Surrogate-model predictions

crystal; space group; case; functional; result
Y2O3; Ia-3; Cu migration by the interstitial mechanism, bixbyite, charge -1; ML-estimated r2SCAN; hopping barrier for long-range diffusion 1.28 eV
beta-Si3N4; P63/m; first-neighbour pair formed by the Fe_Si substitutional defect and substitutional In on the Si site; ML-predicted HSE06; binding energy when E_F lies at the conduction band's bottom -1.09 eV